Estimated by a model fitted to DFT

| crystal | space group | case | theory | remark | result |
|---|---|---|---|---|---|
| wurtzite ZnO | - | single Na interstitial and B at a site normally held by Zn side by side | ML-predicted HSE06 | - | stabilization energy of the pair in B_Zn(+1) + Na_i(+1) → B_Zn–Na_i(+2) -0.24 eV |
| silicon | - | O on Si's site next to interstitial Li | ML-HSE06 | - | neutral binding energy 1.4 eV |
| α-quartz SiO2 | - | Fe_Si substitutional defect paired with N at a site normally held by O at nearest-neighbour distance | ML-estimated HSE06 | - | complex binding energy, Fe_Si(-1) + N_O(0) → Fe_Si–N_O(-1) 0.33 eV |
| zircon (ZrSiO4) | - | Sc replacing a Si atom next to a V_Zr vacancy | ML-HSE06 | - | reaction energy gain for Sc_Si(0) + v_Zr(+1) → Sc_Si–v_Zr(+1) 1.76 eV |
| monoclinic HfO2 | - | complex of one Br atom in place of a host O atom and Y on the Hf sublattice at nearest-neighbour separation | ML-estimated HSE06 | - | pair binding energy for a Fermi level at mid-gap 0.49 eV |
| β-Ga2O3 | - | C on O's site next to Ge on Ga's site | ML-estimated HSE06 | - | energy gain upon C_O(-1) + Ge_Ga(+1) → C_O–Ge_Ga(0) 0.9 eV |
| α-Al2O3 | - | lanthanum substituting for aluminum next to an oxygen atom occupying an aluminum site | ML-predicted HSE06 | shallow levels aren't counted | thermodynamic +1/0 level above the valence band 3.03 eV |
| GaP | - | diffusing Sb interstitials carrying total charge +1, zinc-blende | estimated r2SCAN | - | energy barrier for diffusion (excluding formation) 0.89 eV |
| rutile TiO2 | - | single Fe interstitial next to a single Si atom replacing O | estimated HSE06 | shallow levels aren't counted | transition level for +2/+1 relative to the VBM 2.46 eV |
| bulk hexagonal BN | - | complex of In substituting for B and the Fe interstitial at nearest-neighbour separation | ML-HSE06 | - | binding energy of the complex formed via In_B(-1) + Fe_i(0) → In_B–Fe_i(-1) 2.02 eV |
| cubic GaAs | - | Hf_Ga-Si_Ga pair | estimated HSE06 | - | binding energy of the +2 complex -0.27 eV |
| monoclinic ZrO2 | - | Ta-on-Zr substitution and Ti on the Zr sublattice side by side | ML-HSE06 | - | binding energy (positive if they attract) (Ta_Zr(+1) + Ti_Zr(0) → Ta_Zr–Ti_Zr(+1)) 0.08 eV |
| fluorite CaF2 | - | Ge on Ca's site next to a vacancy of F | estimated HSE06 | - | binding energy (positive if they attract) (between neutral defects) 1.4 eV |
| bulk 2H-MoS2 | - | single Cu interstitial and Na at a site normally held by Mo on neighbouring sites | ML-estimated HSE06 | - | binding energy in the neutral charge state 2.21 eV |
| SiC | P63mc | O migration by the vacancy mechanism, 4H, on Si's site, paired with a vacancy of Si, charge -1 | ML-r2SCAN | - | migration barrier 6.49 eV |
| zinc-blende AlAs | - | interstitial Co next to interstitial Mn | estimated HSE06 | - | pair binding energy at total charge +1 0.31 eV |